Rough figures, taken from calculations and perturbed at random

Within approximate r2SCAN, Si migration by the interstitial mechanism in GeO2 (P42/mnm) (rutile, charge +4) is found to have a migration energy (along [0 0 1]) of 1 eV. The Y_Ga–V_Ga complex, q = -3 in β-Ga2O3 was studied in approximate HSE06 (remark: r2SCAN's barrier changed by +0.34 eV from the smaller supercell to the larger, so it may not be converged in the cell's size; In r2SCAN a form with the empty site further from the guest, or the host further rearranged, lies up to 0.2 eV below the lowest compact form), where its migration barrier (along [0 1 0]) equals 1.85 eV. Vacancy-mediated Ge_Ti (V_Ti partner), q = -4 in TiO2 (I41/amd) (anatase) was studied in approximate HSE06 (remark: The r2SCAN search in 96 sites also met a path whose top is at only about 2.0 eV), where its hopping barrier for long-range diffusion (within the (1 0 -1) plane) equals 2.01 eV. Within approximate r2SCAN, Co_Ti + V_Ti complex in TiSi2 (Fddd) (C54) (remark: The search reached its limit of time before it had tried every likely hop, so a lower path is likelier than usual) is found to have a migration barrier (along [1 -1 0]) of 4.49 eV. Within approximate r2SCAN, Sc(Ca) diffusing via V(Ca) [-1] in CaF2 (fluorite-type) is found to have a migration enthalpy (in all three dimensions) of 2.33 eV. Cu_Zn + V_Zn complex in charge state -2 in ZnO (wurtzite, unpaired electrons: 1) was studied in approximate r2SCAN, where its long-range migration barrier (within the (0 0 1) plane) equals 0.63 eV. Within approximate r2SCAN, vacancy-mediated Hf diffusion in In2O3 (Ia-3) (bixbyite, on In's site, paired with a vacancy of In, charge -2) is found to have a migration enthalpy (in all three dimensions) of 2.79 eV. Migration of interstitial tantalum in SnO (P4/nmm) (tetragonal, charge +3) was studied in approximate HSE06 (remark: r2SCAN's barrier changed by +0.70 eV from the smaller supercell to the larger, so it may not be converged in the cell's size), where its migration energy (within the (0 0 1) plane) equals 1.58 eV. B_Sc bound to a nearest-neighbour Sc vacancy in charge state -3 in Sc2O3 (Ia-3) (bixbyite) was studied in approximate r2SCAN, where its long-range migration barrier (in all three dimensions) equals 2.26 eV. Within approximate HSE06, vacancy-mediated B_In (V_In partner) with charge -3 in InP (F-43m) (zinc-blende) is found to have a migration barrier (in all three dimensions) of 2.73 eV. Within approximate r2SCAN, the interstitial Br atom carrying total charge +1 in bulk 2H-WSe2 is found to have a diffusion barrier (within the (0 0 1) plane) of 0.62 eV. Within approximate r2SCAN, Ge hopping via vacancies in NiSi (Pnma) (orthorhombic, on Si's site, paired with a vacancy of Si) is found to have a long-range migration barrier (along [0 1 0]) of 1.26 eV.